A fitted model's guesses for known or invented materials (not calculations):

We ran ML-r²SCAN on a Va(Rh)^0 center in ScRh2Al [#62] (Rh-rich) and found that its E_form is 2.10 eV.
When K2Sc2SnS6 [#12] is calculated with ML-r²SCAN+rVV10, the electron effective mass is 0.81 m_e.
When CdMg(CN2)2 [#64] is calculated with ML-HSE06, the estimated E_gap is 4.03 eV.
When a Va(Au)^0 center in Ti3Be2Au4C7 [#3] (Au-rich) is calculated with ML-r²SCAN, the E_form is 0.85 eV.